ML estimates.

C9H3Cl3N4O5 in P21, #4 by ML-r²SCAN+rVV10 → G 6.4 GPa
CuAlTe2 in I-42d, #122, temperature: 300 by ML-r²SCAN+rVV10 → direction-averaged phonon thermal conductivity of the isotopically pure crystal at 300 K from the Boltzmann transport equation with r2SCAN 11.3 W/(m·K)
BaIr4 in I4/m, #87 by ML-GGA-PBEsol → resistivity ρ at 300 K 83 micro-ohm cm
fcc Au, isolated Mo solute atom by ML-r²SCAN → solution enthalpy referenced to the pure solute element 1.35 eV
a-As20Si29Te51 by ML-HSE (remark: a learned potential made the glass) → predicted gap without tail states 1.69 eV
film of Ca2Ta2O7(110) on tetragonal HfO2(100) by ML-r²SCAN+rVV10 with HSE06 band edges → valence band offset ΔEv (positive if lower in the substrate) 1.31 eV
P4/nmm ZrSiSe(001) on I4/mmm Ca4Bi2O(001) by ML-r²SCAN+rVV10 with HSE06 band edges (remark: this method failed a lab check) → electron barrier height 1.45 eV
Al4C3 in R-3m, #166, S_C center by ML-r²SCAN with HSE06 band edges (remark: further charges may be stable) → E(+/0) - E_VBM 2.09 eV